Values estimated by a neural network (not first-principles results):

Calculations on crystalline Al3Ta on amorphous Al2O3 with 4.5 O/nm² between them with ML-r²SCAN (remark: a learned potential made the glass; this method failed a lab check) yield an effective work function of 3.62 eV.